Predictions of a model fitted to DFT for possibly hypothetical materials (not simulated directly):

compound & space group & system & functional & remark & result \\
\hline
trigonal Ti3Ge2N2 & P-3m1 & - & ML-r2SCAN, from the Fermi surface & - & ⟨ωp⟩ 4.5 eV \\
tetragonal ZrNiIr2(312) surface & P4/mmm & - & ML-r2SCAN & - & work function 4.3 eV \\
rhombohedral Al6Ge(21-31) surface & R-3m & - & ML-RPBE & - & E_ads(N) from RPBE -0.9 eV \\
CoNiPt4 & P4/mmm & - & ML-r2SCAN & - & incompressibility 243 GPa \\
AgNbO3/LaAl0.75Lu0.25O3 interface on KTaO3(001) & - & - & an ML model of a dielectric-dependent hybrid+SOC & this method failed a lab check & barrier height for electrons going from AgNbO3 to LaAl0.75Lu0.25O3 3.3 eV \\
Ca2MgSb & Amm2 & - & ML-r2SCAN+rVV10 & - & estimated band gap 0.0 eV \\
hexagonal AcPdAu(10-10) surface & P-62m & - & ML-RPBE & - & energy of adsorption of CO (GGA-RPBE) -0.7 eV \\
monoclinic Na2TiSe3 & C2/m & - & ML-r2SCAN+rVV10 & without LO-TO splitting & highest-frequency Γ mode without LO–TO splitting 277 cm-1 \\
Ba2GaAu4In3 & Pmma & - & ML-r2SCAN & - & formation energy from the elements -0.6 eV atom⁻¹ \\
orthorhombic HfGeO4 (hafnium germanate) & Cmmm & - & ML-r2SCAN, without spin-orbit coupling, over all directions & - & electron effective mass m* 0.4 mₑ \\
cubic ScNi3 & Pm-3m & point defect V(Ni)^0, Ni-rich & ML-r2SCAN & - & ΔEf 1.2 eV \\
In0.75Al0.125Ga0.125As/AlSb interface on InP(001) & - & - & ML-HSE06+SOC & this method failed a lab check & barrier height for electrons going from In0.75Al0.125Ga0.125As to AlSb 0.9 eV \\